Formula & Symmetry & System & Method & Remark & Result \\
\hline
BaGeS$_2$ & P$\bar{3}$m1 & - & ML-DFT (r2SCAN) & - & conduction-band effective mass 0.41 m0 \\
Ta$_2$Ge$_3$ & P6$_3$mc & V$_\text{Ge}$[0] defect, Ge-rich regime & ML-DFT (r2SCAN) & - & formation energy E$_f$ 0.58 eV \\
SrZn$_2$P$_2$(10$\bar{1}$1) on BaMg$_2$Bi$_2$(10$\bar{1}$1) & - & - & ML-r²SCAN+rVV10 with HSE06 band edges & - & barrier height for holes going from SrZn$_2$P$_2$ to BaMg$_2$Bi$_2$ -0.61 eV \\
amorphous Zr91Al9 oxide & - & - & ML-r²SCAN with HSE06's shift & a learned potential made the glass; this method failed a lab check & estimated optical band gap (Tauc) 5.11 eV \\
Na$_4$BeSiOF$_8$ & Pc & - & ML-r²SCANh & without LO-TO splitting & highest phonon wavenumber at q = 0 (without LO–TO splitting) 1035 1/cm \\
Ca2PtAl4Ge2 & P4/mmm & (100) surface & ML-DFT (r2SCAN) & - & E$_{vac}$ − E$_F$ 3.91 eV \\
Sr$_2$HfTe$_2$S$_2$ & I4/mmm & at 300 kelvin & ML-r²SCAN+rVV10 & - & monoisotopic lattice thermal conductivity 2.53 W/(m·K) \\
SrSn0.25Ti0.75O3/PbSnO3 on Y0.5Bi0.5Sc0.75Lu0.25O3(001) & - & - & an ML model of a dielectric-dependent hybrid+SOC & this method failed a lab check & barrier height for holes going from SrSn$_{0.25}$Ti$_{0.75}$O$_3$ to PbSnO$_3$ -0.52 eV \\
Se$_8$HCsBr$_4$O$_2$ & P$\bar{1}$ & - & ML-r²SCAN and r²SCAN+rVV10 & - & total (electronic + ionic) dielectric constant 8.2 \\
PdBi$_2$/1L SnSe contact & - & - & ML-r²SCAN+rVV10 with HSE06 band edges & this method failed a lab check & n-type Schottky barrier 0.60 eV \\
NdEr$_3$S$_6$ & P2$_1$/m & - & ML-DFT (r2SCAN) & - & total (electronic + ionic) dielectric constant 15.4 \\
interface between Sr$_3$Be and a-HfO$_2$ & - & - & ML-DFT (r2SCAN) & a learned potential made the glass & ideal work of separation with unrelaxed surfaces 2.66 J m-2 \\